# Surrogate-model predictions for materials that may not exist

ML-r²SCAN run on MgFe2O3 (P63mc, No. 186), (10-10) slab finished: ionization potential (IP) = 3.3 eV
ML-r2SCAN+rVV10 run on Y3ScB12O24 (P21212, No. 18), (001) slab finished: ionization potential (IP) = 7.0 eV
ML-r²SCAN run on Li2TbYTe4 (C2/m, No. 12), (20-1) slab (remark: 4f levels left out) finished: ionization potential (IP) = 4.8 eV
ML-r²SCAN run on Na6GaSbO6 (I-43m, No. 217), (110) slab finished: ionization potential (IP) = 4.1 eV
ML-r²SCAN run on scheelite HfGeO4, (001) slab finished: ionization potential (IP) = 7.9 eV
ML-r²SCAN run on TmSi3BiTe3S3 (P21/m, No. 11), (011) slab (remark: 4f levels left out) finished: ionization potential (IP) = 5.1 eV
ML-r2SCAN+rVV10 run on Pb3MgS4 (I4/mmm), (114) surface finished: ionization potential (IP) = 4.5 eV
ML-r²SCAN run on CdAsO3Cl (C2, No. 5), (20-1) slab finished: ionization potential (IP) = 8.1 eV
ML-r²SCAN run on SrCaBN2Cl (Pnma), (100) surface finished: ionization potential (IP) = 4.5 eV
ML-r2SCAN+U run on SrCu3O4 (Pm-3n, No. 223), (211) slab finished: ionization potential (IP) = 4.9 eV
ML-r²SCAN run on NdGe2S6 (Fdd2, No. 43), (110) slab (remark: 4f levels left out) finished: ionization potential (IP) = 6.0 eV
ML-r²SCAN run on Be3Ga3As5 (P-1, No. 2), (110) slab finished: ionization potential (IP) = 5.2 eV
ML-r²SCAN run on Ba3Y(BS3)3 (R-3, No. 148), (3-2-12) slab finished: ionization potential (IP) = 5.5 eV
ML-r²SCAN run on Ba16HfSi7O32 (C2/m, No. 12), (20-1) slab finished: ionization potential (IP) = 4.1 eV
ML-r²SCAN run on RbY(CO3)2 (Pnma), (101) surface finished: ionization potential (IP) = 5.5 eV
ML-r²SCAN run on CaYAuSe3 (Cmcm, No. 63), (001) slab finished: ionization potential (IP) = 5.3 eV